Formula & Symmetry & Theory & Resistivity–mean free path product along the worst axis [×10⁻¹⁶ Ω m²] \\
\hline
Fe$_{6}$Si$_{3}$Ge$_{3}$Pd$_{8}$Pt$_{4}$ & No. 12 & ML-r²SCAN & 31.9 \\
TiTa$_{2}$La$_{2}$B$_{6}$ & No. 6 & ML-r²SCAN & 32.8 \\
PtGa6 & Cmcm & ML-r²SCAN & 19.2 \\
ScCr$_{3}$As$_{3}$ & No. 160 & ML-r²SCAN+rVV10 & 73 \\
Mn$_{3}$Zn$_{3}$Ga$_{5}$ & No. 156 & ML-r²SCAN & 24.9 \\
dysprosium iron germanide DyFe2Ge & Pnma & ML-r²SCAN & 42.9 \\
Ba$_{2}$AgSn & No. 123 & ML-r²SCAN & 63 \\
AgCu$_{2}$GaSe$_{4}$ & No. 121 & ML-r²SCAN+rVV10 & 20.7 \\
Er3Pd2RhAu3 & Cmmm & ML-r²SCAN & 23.8 \\
Mn$_{2}$Bi$_{3}$Al & No. 164 & ML-r²SCAN & 25.9 \\
Zn2Sc4Sb3O2 & I4/mmm & ML-r²SCAN & 183 \\
Ni$_{2}$VSn$_{2}$Sb$_{2}$ & No. 166 & ML-r²SCAN & 41.8 \\
Si$_{2}$InGe$_{4}$ & No. 166 & ML-r²SCAN & 62 \\
Ca$_{5}$Au$_{6}$Si$_{4}$ & No. 8 & ML-r²SCAN & 66 \\
Co3Ni4Ir2 & C2/m & ML-r²SCAN & 12.0 \\
TaMnCu$_{6}$Mo$_{2}$Pt & No. 166 & ML-r²SCAN & 27.7 \\